Q: What does ML-r2SCAN with hybrid band edges give for an amorphous Ca<sub>0.8</sub>Si<sub>0.2</sub>O<sub>1.2</sub>/GaN stack (remark: a learned potential made the glass; this method failed a lab check)?
A: The conduction-band offset (Ca<sub>0.8</sub>Si<sub>0.2</sub>O<sub>1.2</sub> minus GaN) is 1.74 eV.

Q: What does ML-r2SCAN with hybrid band edges give for amorphous Al0.7Nb0.3O1.8 on monolayer MoS2 (remark: a learned potential made the glass; this method failed a lab check)?
A: The conduction-band offset (Al<sub>0.7</sub>Nb<sub>0.3</sub>O<sub>1.8</sub> minus MoS<sub>2</sub>) is 1.32 eV.

Task: estimate the ML-r2SCAN with hybrid band edges result for an amorphous Lu<sub>0.7</sub>Ge<sub>0.3</sub>O<sub>1.65</sub>/GaN stack (remark: a learned potential made the glass; this method failed a lab check).
Answer: conduction-band offset (Lu<sub>0.7</sub>Ge<sub>0.3</sub>O<sub>1.65</sub> minus GaN) 1.38 eV

Q: What does ML-r2SCAN with hybrid band edges give for an amorphous TiO<sub>1.22</sub>N<sub>0.52</sub>/GaN stack (remark: a learned potential made the glass; this method failed a lab check)?
A: The conduction-band offset (Ti<sub>1</sub>O<sub>1.22</sub>N<sub>0.52</sub> minus GaN) is 0.08 eV.

Q: What does ML-r2SCAN with hybrid band edges give for an amorphous Er<sub>0.7</sub>Al<sub>0.3</sub>O<sub>0.91</sub>N<sub>0.39</sub>/4H-SiC stack (remark: a learned potential made the glass; this method failed a lab check; 4f levels left out)?
A: The conduction-band offset (Er<sub>0.7</sub>Al<sub>0.3</sub>O<sub>0.91</sub>N<sub>0.39</sub> minus 4H-SiC) is 0.05 eV.

Task: estimate the ML-r2SCAN with hybrid band edges result for amorphous Ca0.7Sr0.3O1 on GaN (remark: a learned potential made the glass; this method failed a lab check).
Answer: conduction-band offset (Ca<sub>0.7</sub>Sr<sub>0.3</sub>O<sub>1</sub> minus GaN) 1.01 eV

Q: What does ML-r2SCAN with hybrid band edges give for an amorphous Nb<sub>0.8</sub>Ga<sub>0.2</sub>O<sub>2.3</sub>/4H-SiC stack (remark: a learned potential made the glass; this method failed a lab check)?
A: The conduction-band offset (Nb<sub>0.8</sub>Ga<sub>0.2</sub>O<sub>2.3</sub> minus 4H-SiC) is -0.09 eV.

Task: estimate the ML-r2SCAN with hybrid band edges result for amorphous Sr0.8Ti0.2O1.2 on 4H-SiC (remark: a learned potential made the glass; this method failed a lab check).
Answer: conduction-band offset (Sr<sub>0.8</sub>Ti<sub>0.2</sub>O<sub>1.2</sub> minus 4H-SiC) -0.26 eV

Q: What does ML-r2SCAN with hybrid band edges give for an amorphous SrO/InP stack (remark: a learned potential made the glass; this method failed a lab check)?
A: The conduction-band offset (SrO minus InP) is 1.62 eV.

Q: What does ML-r2SCAN with hybrid band edges give for an amorphous Pr<sub>0.6</sub>Sr<sub>0.4</sub>O<sub>0.79</sub>N<sub>0.34</sub>/GaN stack (remark: a learned potential made the glass; this method failed a lab check; 4f levels left out)?
A: The conduction-band offset (Pr<sub>0.6</sub>Sr<sub>0.4</sub>O<sub>0.79</sub>N<sub>0.34</sub> minus GaN) is 0.27 eV.

Q: What does ML-r2SCAN with hybrid band edges give for an amorphous Al<sub>2</sub>Si<sub>2</sub>O<sub>7</sub>/MoS<sub>2</sub> monolayer stack (remark: a learned potential made the glass; this method failed a lab check)?
A: The conduction-band offset (Al<sub>2</sub>Si<sub>2</sub>O<sub>7</sub> minus MoS<sub>2</sub>) is 2.61 eV.

Task: estimate the ML-r2SCAN with hybrid band edges result for amorphous Y0.8Sn0.2O1.16N0.29 on 4H-SiC (remark: a learned potential made the glass; this method failed a lab check).
Answer: conduction-band offset (Y<sub>0.8</sub>Sn<sub>0.2</sub>O<sub>1.16</sub>N<sub>0.29</sub> minus 4H-SiC) -0.64 eV

Task: estimate the ML-r2SCAN with hybrid band edges result for an amorphous LaPO<sub>4</sub>/MoS<sub>2</sub> monolayer stack (remark: a learned potential made the glass; this method failed a lab check).
Answer: conduction-band offset (LaPO<sub>4</sub> minus MoS<sub>2</sub>) 3.66 eV

Task: estimate the ML-r2SCAN with hybrid band edges result for an amorphous Nb<sub>2</sub>O<sub>5</sub>/Si stack (remark: a learned potential made the glass; this method failed a lab check).
Answer: conduction-band offset (Nb<sub>2</sub>O<sub>5</sub> minus Si) 0.17 eV

Q: What does ML-r2SCAN with hybrid band edges give for an amorphous BaBeO<sub>2</sub>/GaN stack (remark: a learned potential made the glass; this method failed a lab check)?
A: The conduction-band offset (BaBeO<sub>2</sub> minus GaN) is 1.47 eV.

Q: What does ML-r2SCAN with hybrid band edges give for an amorphous Nb<sub>0.8</sub>Ge<sub>0.2</sub>O<sub>2.4</sub>/WSe<sub>2</sub> monolayer stack (remark: a learned potential made the glass; this method failed a lab check)?
A: The conduction-band offset (Nb<sub>0.8</sub>Ge<sub>0.2</sub>O<sub>2.4</sub> minus WSe<sub>2</sub>) is -0.37 eV.

Q: What does ML-r2SCAN with hybrid band edges give for an amorphous Sb<sub>0.7</sub>Zr<sub>0.3</sub>O<sub>2.01</sub>N<sub>0.22</sub>/GaN stack (remark: a learned potential made the glass; this method failed a lab check)?
A: The conduction-band offset (Sb<sub>0.7</sub>Zr<sub>0.3</sub>O<sub>2.01</sub>N<sub>0.22</sub> minus GaN) is 0.95 eV.

Task: estimate the ML-r2SCAN with hybrid band edges result for an amorphous B<sub>0.9</sub>Mg<sub>0.1</sub>O<sub>0.88</sub>Br<sub>0.38</sub>/GaN stack (remark: a learned potential made the glass; this method failed a lab check).
Answer: conduction-band offset (B<sub>0.9</sub>Mg<sub>0.1</sub>O<sub>0.88</sub>Br<sub>0.38</sub> minus GaN) 3.91 eV

Q: What does ML-r2SCAN with hybrid band edges give for an amorphous Zr<sub>0.9</sub>Tm<sub>0.1</sub>O<sub>1.95</sub>/GaN stack (remark: a learned potential made the glass; this method failed a lab check; 4f levels left out)?
A: The conduction-band offset (Zr<sub>0.9</sub>Tm<sub>0.1</sub>O<sub>1.95</sub> minus GaN) is 1.33 eV.

Task: estimate the ML-r2SCAN with hybrid band edges result for an amorphous Hf<sub>0.6</sub>Sm<sub>0.4</sub>O<sub>1.8</sub>/4H-SiC stack (remark: a learned potential made the glass; this method failed a lab check; 4f levels left out).
Answer: conduction-band offset (Hf<sub>0.6</sub>Sm<sub>0.4</sub>O<sub>1.8</sub> minus 4H-SiC) 0.50 eV

Task: estimate the ML-r2SCAN with hybrid band edges result for an amorphous Nb<sub>0.9</sub>Al<sub>0.1</sub>O<sub>2.4</sub>/MoS<sub>2</sub> monolayer stack (remark: a learned potential made the glass; this method failed a lab check).
Answer: conduction-band offset (Nb<sub>0.9</sub>Al<sub>0.1</sub>O<sub>2.4</sub> minus MoS<sub>2</sub>) 0.43 eV

Task: estimate the ML-r2SCAN with hybrid band edges result for an amorphous Al<sub>0.8</sub>Y<sub>0.2</sub>O<sub>1.5</sub>/Si stack (remark: a learned potential made the glass; this method failed a lab check).
Answer: conduction-band offset (Al<sub>0.8</sub>Y<sub>0.2</sub>O<sub>1.5</sub> minus Si) 1.62 eV

Task: estimate the ML-r2SCAN with hybrid band edges result for an amorphous In<sub>0.6</sub>Zn<sub>0.4</sub>O<sub>1.3</sub>/InGaAs<sub>2</sub> stack (remark: a learned potential made the glass; this method failed a lab check).
Answer: conduction-band offset (In<sub>0.6</sub>Zn<sub>0.4</sub>O<sub>1.3</sub> minus InGaAs<sub>2</sub>) -0.44 eV

Task: estimate the ML-r2SCAN with hybrid band edges result for amorphous Ta0.9Ti0.1O2.45 on Si3Ge (remark: a learned potential made the glass; this method failed a lab check).
Answer: conduction-band offset (Ta<sub>0.9</sub>Ti<sub>0.1</sub>O<sub>2.45</sub> minus Si<sub>3</sub>Ge) 0.72 eV

Q: What does ML-r2SCAN with hybrid band edges give for amorphous Ca0.5Dy0.5O0.91N0.23 on GaP (remark: a learned potential made the glass; this method failed a lab check; 4f levels left out)?
A: The conduction-band offset (Ca<sub>0.5</sub>Dy<sub>0.5</sub>O<sub>0.91</sub>N<sub>0.23</sub> minus GaP) is 0.60 eV.

Task: estimate the ML-r2SCAN with hybrid band edges result for an amorphous Sc<sub>2</sub>Zr<sub>2</sub>O<sub>7</sub>/Si stack (remark: a learned potential made the glass; this method failed a lab check).
Answer: conduction-band offset (Sc<sub>2</sub>Zr<sub>2</sub>O<sub>7</sub> minus Si) 1.30 eV

Task: estimate the ML-r2SCAN with hybrid band edges result for an amorphous Sm<sub>0.6</sub>Ga<sub>0.4</sub>O<sub>1.5</sub>/GaN stack (remark: a learned potential made the glass; this method failed a lab check; 4f levels left out).
Answer: conduction-band offset (Sm<sub>0.6</sub>Ga<sub>0.4</sub>O<sub>1.5</sub> minus GaN) 1.10 eV

Task: estimate the ML-r2SCAN with hybrid band edges result for an amorphous Si<sub>0.7</sub>Ti<sub>0.3</sub>O<sub>2</sub>/In<sub>2</sub>AsP stack (remark: a learned potential made the glass; this method failed a lab check).
Answer: conduction-band offset (Si<sub>0.7</sub>Ti<sub>0.3</sub>O<sub>2</sub> minus In<sub>2</sub>AsP) 2.96 eV

Task: estimate the ML-r2SCAN with hybrid band edges result for an amorphous Ba<sub>0.8</sub>La<sub>0.2</sub>O<sub>1.1</sub>/GaN stack (remark: a learned potential made the glass; this method failed a lab check).
Answer: conduction-band offset (Ba<sub>0.8</sub>La<sub>0.2</sub>O<sub>1.1</sub> minus GaN) 0.87 eV

Q: What does ML-r2SCAN with hybrid band edges give for amorphous P2Zr2O9 on GaN (remark: a learned potential made the glass; this method failed a lab check)?
A: The conduction-band offset (P<sub>2</sub>Zr<sub>2</sub>O<sub>9</sub> minus GaN) is 2.83 eV.

Q: What does ML-r2SCAN with hybrid band edges give for an amorphous SrO/WSe<sub>2</sub> monolayer stack (remark: a learned potential made the glass; this method failed a lab check)?
A: The conduction-band offset (SrO minus WSe<sub>2</sub>) is 2.22 eV.

Task: estimate the ML-r2SCAN with hybrid band edges result for an amorphous Pr<sub>0.7</sub>Ga<sub>0.3</sub>O<sub>1.5</sub>/GaP stack (remark: a learned potential made the glass; this method failed a lab check; 4f levels left out).
Answer: conduction-band offset (Pr<sub>0.7</sub>Ga<sub>0.3</sub>O<sub>1.5</sub> minus GaP) 1.04 eV